ML estimates for materials that may not exist (not calculations)

Crystal, Symmetry, System, Theory, Remark, Result
Ca2Sn (001) (Pnma)/BP (100) (F-43m) heterointerface, -, -, ML-r2SCAN+rVV10 with HSE06 band edges, -, VBO (Ca2Sn relative to BP) 0.89 eV
Ga8SbAs7, F-43m, C on Sb's site, ML-r2SCAN with HSE06 band edges, further charges may be stable, charge-state transition level (0/-) referenced to the VBM 0.03 eV